# Neural-network predictions for known or invented materials (not first-principles results)

ML-r²SCAN+U and HSE06 run on B2BaO6Pb (R-3) finished: total (electronic + ionic) dielectric constant = 11.5
ML-r²SCAN run on La2Ni2Ga3 (Cmc21) finished: plasma frequency = 2.88 eV
ML-r²SCAN run on Zr2Nb6In (I4/mmm) finished: formation energy from the elements = -0.03 eV atom⁻¹
ML-r²SCAN with HSE06 band edges run on ZnS(001)–Mo2B interface (remark: this method failed a lab check) finished: Schottky barrier height for electrons = 1.22 eV
ML-r²SCAN run on Si16Sr7Ti (Fm-3m) finished: mean linear CTE at 300 K = 12.4 10⁻⁶/K
ML-r²SCAN+rVV10 with HSE06 band edges run on W(110)–Ca-ended CaTiO3(010) (orthorhombic perovskite type) interface finished: Schottky barrier height for electrons = 0.26 eV
ML-RPBE run on Sc5Ti15Zn4Fe3Ru13 (Amm2), (111) surface finished: RPBE-calculated adsorption energy E_ads for CO = -2.30 eV
ML-r²SCAN run on In2K2O6Ru (C2/m) finished: ε_inf = 4.51
ML-r²SCAN+rVV10 run on amorphous C59H41 at 2.018 g/cm³ (remark: a learned potential made the glass) finished: elastic modulus = 178 GPa
ML-HSE run on Al2CaO14P4 (P-1), silicon substituting for oxygen (remark: further charges may be stable) finished: trap level E_t − E_v (−/0) = 4.89 eV
ML-r²SCAN+U run on Ca2TaVO6 (P21/c) (remark: without LO-TO splitting) finished: highest optical phonon frequency at Γ = 814 cm^-1
ML-RPBE run on Pd8Pt7In3 (Amm2), (119) surface finished: RPBE adsorption energy of O = 1.29 eV
ML-r²SCAN+U run on LiZnPO4 (P1) finished: average electron effective mass = 0.53 m0
ML-HSE06 + SOC run on Cd0.6875Mg0.3125S/Si on Zn0.875Cd0.125Se(001) (remark: this method failed a lab check) finished: VBM of Cd0.6875Mg0.3125S relative to Si = -1.60 eV
ML-r²SCAN run on F2Na2OZn (110) (Cmc2_1) finished: VBM depth below vacuum = 4.86 eV
ML-r²SCAN+rVV10 run on amorphous Al42In23Zn22Ag13 oxide (remark: a learned potential made the glass) finished: density (d) = 5.08 g/cc